Machine-learning estimates, not calculations

A Sb atom occupying a Zr site paired with a F_i interstitial in monoclinic ZrO2 (space group P21/c) was studied in ML-predicted HSE06 (remark: shallow levels aren't counted), where its ε(0/-2) above the valence band maximum equals 3.68 eV. Within ML-predicted HSE06, sulfur substituting for oxygen beside a B_Ga substitution in beta-Ga2O3 (remark: shallow levels aren't counted) is found to have a thermodynamic charge transition level (+2/0) from the valence band of 1.75 eV.